At the ML-r2SCAN level, a-Zr₄₈Al₄₃Hf₉ (at.%) (remark: a learned potential made the glass) shows a mass density of 5.95 g/cc. At the ML-r2SCAN+rVV10 level, amorphous Ti67P33 oxide (remark: a learned potential made the glass) shows a mass density of 3.30 g/cc. According to ML-r2SCAN+rVV10, melt-quenched amorphous (Y₂O₃)₀.₉(Al₂O₃)₀.₁ (remark: a learned potential made the glass) has a mass density of 4.96 g/cc. According to ML-r2SCAN+rVV10, amorphous Zr62K38 oxynitride with 18% N (remark: a learned potential made the glass) has a mass density of 4.53 g/cc. At the ML-r2SCAN+rVV10 level, melt-quenched amorphous (Nb₂O₅)₀.₅₉(La₂O₃)₀.₄₁ (remark: a learned potential made the glass) shows a mass density of 5.33 g/cc. At the ML-r2SCAN+rVV10 level, melt-quenched amorphous (Ta₂O₅)₀.₃₃₃(La₂O₃)₀.₂₉₃(HfO₂)₀.₃₇₄ (remark: a learned potential made the glass) shows a mass density of 7.69 g/cc. At the ML-r2SCAN+rVV10 level, amorphous Bi50Sb15Se35 (remark: a learned potential made the glass) shows a mass density of 6.90 g/cc. According to ML-r2SCAN+rVV10, melt-quenched amorphous Nb₄₃As₁₃Se₄₄ (at.%) (remark: a learned potential made the glass) has a mass density of 6.02 g/cc. At the ML-r2SCAN+rVV10 level, melt-quenched amorphous Al₀.₆₆Sr₀.₃₄O₀.₇₉₅N₀.₃₅₇ (remark: a learned potential made the glass) shows a mass density of 3.65 g/cc. At the ML-r2SCAN level, a-Co₅₄Ta₁₇Si₁₄B₁₅ (at.%) (remark: a learned potential made the glass) shows a mass density of 10.15 g/cc. At the ML-r2SCAN+rVV10 level, melt-quenched amorphous Si₃₈Se₅₆S₆ (at.%) (remark: a learned potential made the glass) shows a mass density of 3.09 g/cc. According to ML-r2SCAN+rVV10, melt-quenched amorphous In₁₆Te₃₇Se₄₇ (at.%) (remark: a learned potential made the glass) has a mass density of 5.39 g/cc. At the ML-r2SCAN+rVV10 level, melt-quenched amorphous (HfO₂)₀.₄₆₁(Al₂O₃)₀.₂₁₂(SiO₂)₀.₃₂₇ (remark: a learned potential made the glass) shows a mass density of 5.51 g/cc. At the ML-r2SCAN+rVV10 level, melt-quenched amorphous B₀.₆Si₀.₄O₀.₅₃₈N₀.₇₇₅ (remark: a learned potential made the glass) shows a mass density of 2.32 g/cc. At the ML-r2SCAN+rVV10 level, amorphous S71B29 oxynitride with 50% N (remark: a learned potential made the glass) shows a mass density of 2.90 g/cc. At the ML-r2SCAN+rVV10 level, melt-quenched amorphous Ge₂₁Te₁₂Se₆₇ (at.%) (remark: a learned potential made the glass) shows a mass density of 4.36 g/cc.